Estimated by a model fitted to DFT

Q: What does ML-r2SCAN+rVV10 give for a ScRh₃ (100)/Ag₃Sn (100) junction?
A: The work per unit area to separate the interface into two free surfaces is 3.4 J/m^2.

Task: estimate the ML-r2SCAN+rVV10 result for a PaAs₂ (001)/dimolybdenum boride (001) junction.
Answer: work per unit area to separate the interface into two free surfaces 3.9 J/m^2

Q: What does ML-r2SCAN+rVV10 give for Sn(100) on CaF2(110) (fluorite structure) (remark: this method failed a lab check: a work of adhesion's change between two substrates)?
A: The reversible work per unit area to separate the interface into two free surfaces is 0.3 J/m^2.

Q: What does ML-r2SCAN+rVV10 give for Pnma Cr3C2(001) on P63/mmc CuAlO2(10-10) (remark: this method failed a lab check: work of separation)?
A: The work per unit area to separate the interface into two free surfaces is 1.6 J/m^2.

Task: estimate the ML-r2SCAN+rVV10 result for a CaMg₂As₂ (10-11)/ilmenite-type calcium stannate (01-12) junction.
Answer: work per unit area to separate the interface into two free surfaces 1.2 J/m^2

Q: What does ML-r2SCAN+rVV10 give for P-6m2 WN(10-10) on F-43m CdSe(100) (remark: this method failed a lab check: work of separation)?
A: The work per unit area to separate the interface into two free surfaces is 0.4 J/m^2.

Q: What does ML-r2SCAN+rVV10 give for a hafnium nitride (100)/CoGa₃ (100) junction?
A: The work per unit area to separate the interface into two free surfaces is 2.2 J/m^2.

Q: What does ML-r2SCAN+rVV10 give for P63/mmc Nd(0001) on Cmcm CaAg(111)?
A: The work per unit area to separate the interface into two free surfaces is 1.4 J/m^2.